Estimates from a network trained on simulations for materials that may not exist:

crystal & space group & system & theory & remark & result \\
\hline
glassy 69.5SnO2–19.8Ga2O3–10.8SiO2 (mol%) & - & - & ML-r2SCAN+rVV10 & a learned potential made the glass & formation energy per atom -1.91 eV atom⁻¹ \\
iron(III) phosphate & Pbcm & - & ML-r2SCAN+U & without LO-TO splitting & highest Γ-point phonon frequency 1198 cm^-1 \\
largely disordered CrHf gate electrode on amorphous HfO2 & - & - & ML-r2SCAN meta-GGA & a learned potential made the glass; this method failed a lab check & EWF 3.56 eV \\
ZnSnSb2 & I-42d & N on Sb's site & ML-r2SCAN+rVV10 with HSE06 band edges & further charges may be stable & acceptor ionization energy (0/−) 0.48 eV \\
BaP10 (barium phosphide) & Cmc21 & silicon-on-phosphorus substitution, under the most favorable growth conditions for the defect & ML-r2SCAN with HSE06 band edges & further charges may be stable & energy of defect formation with the Fermi level at the gap centre 1.21 eV \\
K7NaCa8P8 (potassium sodium calcium phosphide) & Pnma & - & ML-r2SCAN meta-GGA & - & r2SCAN-BTE orientationally averaged lattice thermal conductivity at room temperature in the isotopically pure limit 1.16 W/(m·K) \\
film of hexagonal Zr3Al3C5 (0001) on rhombohedral MgCN2 (01-12) & - & - & ML-r2SCAN+rVV10 with HSE06 band edges & this method failed a lab check & Schottky barrier height for electrons 1.44 eV \\
PbZrxSn1−xO3 (x = 0.25)–BaHfxTi1−xO3 (x = 0.75) heterointerface, (001) orientation, at the in-plane lattice constant of PbZr0.25Sn0.75O3 & - & - & an ML model of a dielectric-dependent hybrid+SOC & this method failed a lab check & valence-band edge of the first layer above that of the second layer 0.73 eV \\
V3FeCo3P9O32 & Cmmm & (110) surface plane & ML-r2SCAN meta-GGA & - & Ead of F using r²SCAN -0.52 eV \\
W (110) bonded to C54-type TiSi2 (111) & - & - & ML-r2SCAN+rVV10 & this method failed a lab check & ideal work of separation 4.30 J/m² \\
Yb/AlGaN2 (10-10) stack & - & - & ML-r2SCAN with HSE06 band edges & this method failed a lab check & Schottky barrier height for electrons 1.87 eV \\
cubic Cs2PtCl6 (100) deposited on monoclinic Ga2O3 (100) & - & - & ML-r2SCAN+rVV10 with HSE06 band edges & - & valence-band edge of the film above that of the substrate 1.28 eV \\
Ru (0001) bonded to Al-terminated Ta2AlC (0001) & - & - & ML-r2SCAN+rVV10 & this method failed a lab check & ideal work of separation 4.93 J/m² \\
CoTaO4 & C2/m & W on Ta's site & ML-HSE06 hybrid DFT & further charges may be stable & (+/0) donor level above the valence band 2.39 eV \\
Sc23SrSe24S24 & P1 & - & ML-r2SCAN meta-GGA & - & shear elastic modulus 27.3 GPa \\
Ni5GaAl2B2 (nickel gallium aluminum boride) & P4/mbm & neutral boron vacancy, B-rich regime & ML-r2SCAN meta-GGA & - & defect formation enthalpy ΔHf 0.29 eV \\